Estimates, from a fitted model

Columns: ML-estimated lattice parameter [Angstrom]; ML-estimated formation enthalpy [eV/atom]; ML-estimated melting point T_m [K]
LaO0.53F0.47BiSSe (P4/nmm) = 4.022, -1.95, 1429
ZnAs2S6 (P-31m) = 6.43, -0.26, 714
Si6Ca3FeGe8 (P-62m) = 8.59, -0.26, 1032
As3LaMo (R3c) = 6.88, -0.83, 1597
Fe0.3Hf0.7Ti3 (P63/mmc) = 5.974, -0.06, 1532
NaV (I41/acd) = 4.175, 0.23, 922
Bi2AlBrO4 (P4/mmm) = 3.884, -1.92, 1314
In6Rh7Er4 (Im-3m) = 7.56, -0.73, 1668
RuCeP (P-62m) = 6.50, -1.20, 1901
Cd3Ni2Ca (P6/mmm) = 6.34, -0.21, 1091
Rh2Ta (Fd-3m) = 6.62, -0.49, 2081
La2Ca2SiO7 (P-421m) = 8.11, -3.59, 2044
GaTi2Si3 (P63/mmc) = 4.358, -0.57, 1660
Mo4Ta (I4/m) = 4.865, -0.12, 2784
Nb0.96Zr0.04 (Im-3m) = 3.464, -0.03, 2615
NiPbMg2O4 (Fm-3m) = 5.480, -2.05, 1722
PtNi3N (Pm-3m) = 3.700, -0.06, 1372
Fe1.42Ti0.58O3 (R-3c) = 5.208, -2.20, 1771
AgBiTe0.4Se1.6 (P-3m1) = 4.207, -0.27, 1003
H2C2BrF3 (I41/a) = 7.64, -0.88, 238
SrAg1.4Si2.6 (I4/mmm) = 5.420, -0.27, 1284
OTa3 (Pm-3n) = 5.464, -1.02, 2487
Mn6Te10Pb (P3121) = 7.26, -0.43, 1069
TbCuSiGe (P4/nmm) = 4.042, -0.62, 1428
FeYb (Fd-3m) = 6.61, -0.06, 1144
V4MnScO8 (Fd-3m) = 8.99, -2.74, 2105
Ta2CeLaO8 (I41/amd) = 5.174, -3.53, 2241
Li3Sc2Cs3F12 (Ia-3d) = 9.84, -3.61, 969
Fe3Ta2C (P63/mmc) = 5.024, -0.29, 2060
TmCsSe2 (P63/mmc) = 4.174, -1.97, 1711
HoAgPd (P-62m) = 6.211, -0.64, 1375
Mg0.99Pb0.01 (P63/mmc) = 4.017, -0.02, 868